Approximate values: calculated results with some random noise added.

Based on approximate r²SCAN, the free energy of segregation to grain boundaries for Hg dissolved in Co (hcp) at 500 K is estimated at -0.5 eV.
The approximate r²SCAN value of the binding energy (positive if they attract) (Cl_C(+1) + N_C(+1) → Cl_C–N_C(+2)) for Cl on C's site next to N on C's site in 4H-SiC (P63mc) is 0.18 eV.
The table lists the approximate HSE06 partition energy (inside Al0.25Ga0.75As less inside GaAs) for In incorporated on Al or Ga sites at the Al0.25Ga0.75As/GaAs(001) heterojunction interface (1.56×10¹⁴ per cm²) as 0.00 eV.
Approximate r²SCAN predicts the vacancy formation energy for migration of the Pt_Mo–V_Mo pair in bcc molybdenum to be 3.02 eV.
Q: What is the approximate r²SCAN+rVV10 with HSE06 band edges electron barrier from the lower sheet into the upper for 1L-MoSe2/1L-In2Se3-down? A: -0.06 eV.
Property: metastable transition level above valence band (0/-1); system: an Al–H defect pair (Al_Y–H_i) in C-type yttrium oxide; approximate HSE06 value: about 2.06 eV.
The predicted conduction offset (film less substrate) for a TiO2(112) (I41/amd)/orthorhombic HfGeTe4(010) junction, using approximate r²SCAN+rVV10 with HSE06 band edges, is about -0.53 eV.
